Estimated by a model fitted to DFT

Q: What does surrogate r2SCAN+rVV10 give for Pb (001) on NiSi (210) (remark: this method has passed no lab check, and failed one on pairs that react)?
A: The ideal work of separation is 1.6 J/m2.

Q: What does surrogate r2SCAN+rVV10 give for the TiB (001)/SrNb4O6 (001) interface?
A: The ideal work of separation is 3 J/m2.

Q: What does surrogate r2SCAN+rVV10 give for Pmc21 AlInN2(100) [wurtzite (11-20)] on P21/m ZrSe3(001)?
A: The ideal work of separation is 0.5 J/m2.

Task: estimate the surrogate r2SCAN+rVV10 result for the RbLaSe2 (0001)/GeSe (100) interface.
Answer: ideal work of separation 0.2 J/m2